A fitted model's guesses for known or invented materials (not simulated directly):

ML-r2SCAN meta-GGA run on SrCdAl3 (No. 119) finished: energy of formation = -0.30 eV per atom